{"formula": "francium manganese hydride Fr3MnH7", "sg": "P4/mbm", "xc": "ML-r²SCAN+U and HSE06", "position of the strongest infrared absorption band [cm⁻¹]": 1103}
{"formula": "beryllium aluminum sulfide Be3Al2S6", "sg": "R3", "xc": "ML-r²SCAN", "position of the strongest infrared absorption band [cm⁻¹]": 521}
{"formula": "magnesium gold iodide Mg2AuI7", "sg": "P-1", "xc": "ML-r²SCAN+rVV10 and r²SCAN", "position of the strongest infrared absorption band [cm⁻¹]": 206}
{"formula": "K2CuCrF6", "sg": "C2/c", "xc": "ML-r²SCAN+U and HSE06", "position of the strongest infrared absorption band [cm⁻¹]": 527}
{"formula": "CsIO6Ti", "sg": "P6322", "xc": "ML-r²SCAN", "position of the strongest infrared absorption band [cm⁻¹]": 483}
{"formula": "Nb4Rh5Bi5", "sg": "I-4", "xc": "ML-r²SCAN", "position of the strongest infrared absorption band [cm⁻¹]": 212}
{"formula": "Co2(AsO4)I", "sg": "P21/m", "xc": "ML-r²SCAN+U and HSE06", "position of the strongest infrared absorption band [cm⁻¹]": 793}
{"formula": "magnesium zinc titanium oxide MgZnTi2O6", "sg": "C2/c", "xc": "ML-r²SCAN", "position of the strongest infrared absorption band [cm⁻¹]": 603}
{"formula": "CuInZrSe3", "sg": "Cmcm", "xc": "ML-r²SCAN", "position of the strongest infrared absorption band [cm⁻¹]": 96}
{"formula": "As2Se5", "sg": "C2/c", "xc": "ML-r²SCAN+rVV10 and r²SCAN", "position of the strongest infrared absorption band [cm⁻¹]": 208}
{"formula": "double perovskite Ca2CoO6Te", "xc": "ML-r²SCAN+U and HSE06", "position of the strongest infrared absorption band [cm⁻¹]": 506}
{"formula": "strontium palladium oxide Sr2PdO4", "sg": "Pbam", "xc": "ML-r²SCAN", "position of the strongest infrared absorption band [cm⁻¹]": 409}
{"formula": "K2Sc2Lu2P4O16(OH)2", "sg": "P-1", "xc": "ML-r²SCAN", "position of the strongest infrared absorption band [cm⁻¹]": 1234}
{"formula": "Sr3CaMn3TiO12", "sg": "Pma2", "xc": "ML-r²SCAN+U and HSE06", "position of the strongest infrared absorption band [cm⁻¹]": 229}
{"formula": "gadolinium palladium platinum oxide Gd2PdPtO7", "sg": "F-43c", "xc": "ML-r²SCAN", "position of the strongest infrared absorption band [cm⁻¹]": 533}
{"formula": "C17H26N2O9", "sg": "P1", "xc": "ML-r²SCAN+rVV10 and r²SCAN", "position of the strongest infrared absorption band [cm⁻¹]": 2516}